# Learned estimates of DFT results (not first-principles results)

With ML-RPBE, we obtain for TiGeAs(001) (P4/nmm) an adsorption energy of OH by RPBE of 0.2 eV.

Calculations on HgGaAlGeAs₄ (I4̄) with ML-r2SCAN meta-GGA yield an electronic permittivity by r2SCAN of 14.

Calculations on a film of BaGe₆ on β-Ga₂O₃(001) with ML-r2SCAN meta-GGA yield an interface energy of -0.6 J/m².

With ML-r2SCAN+rVV10, we obtain for the Ca–Zn antisite pair in calcium zinc selenide Ca₃ZnSe₄ (P4̄3m) (charge: 0) an energy to exchange two nearby atoms of 0.3 eV.

Calculations on YPtAu₂ intermetallic (Pmmn) with ML-r2SCAN meta-GGA yield a predicted band gap of 0.0 eV.

With ML-r2SCAN+rVV10 with HSE06 band edges, we obtain for NiAl(110) deposited on Ca-terminated CaTiO₃(010) (orthorhombic perovskite type) an electron barrier of 0.5 eV.

With ML-r2SCAN meta-GGA, we obtain for a film of TiIr₃ on InAs(100) an interface energy of 1.0 J/m².

Calculations on the dilute limit of Al doping in Ir (Fm3̄m) with ML-r2SCAN meta-GGA yield a heat of solution from its element of -1.7 eV.

With ML-r2SCAN meta-GGA, we obtain for amorphous Zr₄₉Si₂₆Ta₂₅ alloy (remark: a learned potential made the glass) a formation energy of -0.3 eV/atom.

Calculations on Cd2CuPSe2 (P3m1) (temperature: 300) with ML-r2SCAN+rVV10 yield a mean lattice thermal conductivity with one isotope of each element at 300 K by the Boltzmann equation in r2SCAN of 1.9 W/(m K).

With ML-HSE06 hybrid DFT, we obtain for Tl₂H₇FeO₈P(010) (P2₁/c) (from the bulk band edges) an ionization energy of 5.3 eV.

With ML-HSE06 hybrid DFT, we obtain for a (0001) slab of strontium nickel niobium oxide Sr₃NiNb₂O₉ (P3̄m1) (from the bulk band edges) an ionization energy of 5.3 eV.

Calculations on Ti₂Ni₂Au intermetallic (P4/mbm) with ML-r2SCAN meta-GGA yield a plasma frequency of 3.5 eV.

With ML-r2SCAN with hybrid band edges, we obtain for the a-Si₀.₆La₀.₄O₁.₈/Si insulator-semiconductor interface (remark: a learned potential made the glass; this method failed a lab check) an electron barrier of 2.5 eV.

With ML-r2SCAN meta-GGA, we obtain for V3W5Cu2 (P4/nmm) a predicted band gap of 0.0 eV.

With ML-r2SCAN meta-GGA, we obtain for a (101̄0) slab of Ti₃TaPd₄ intermetallic (P6₃/mmc) a surface energy of 1.9 J/m2.

With ML-r2SCAN meta-GGA, we obtain for Y₃Ga₂Pd₃ intermetallic (Immm) a shear modulus of 33 GPa.

With an ML model of a dielectric-dependent hybrid+SOC, we obtain for the YAl₀.₅Sc₀.₅O₃–Sr₀.₅Pb₀.₅Sn₀.₇₅Ge₀.₂₅O₃ heterointerface, strained to K₀.₅Ag₀.₅NbO₃ (001) (remark: this method failed a lab check) an electron barrier from the first layer into the second of -3.2 eV.

With ML-r2SCAN meta-GGA, we obtain for the (210) surface of Ni5Pt4Au (P4/m) a work function of 4.9 eV.

Calculations on the potassium nickel oxide KNiO₂ (I4̄2d) with ML-HSE06 hybrid DFT yield a predicted band gap of 3.0 eV.

With ML-r2SCAN meta-GGA, we obtain for the indium gallium nitride In₂GaN₃ (Pna2₁) an energy of formation of -0.3 eV/atom.

Calculations on tetragonal Cs₂HgO₂(101) with an orthorhombic CoAsS(120) overlayer with ML-r2SCAN+rVV10 with HSE06 band edges yield a valence offset (film less substrate) of -0.5 eV.

With ML-r2SCAN meta-GGA, we obtain for a (101) slab of Ba₅Zn₂Pd intermetallic (I4/mcm) a work function of 2.3 eV.

With ML-r2SCAN meta-GGA, we obtain for Pd₂Pt₃Cu₄ intermetallic (C2/m) a plasma frequency of 4.4 eV.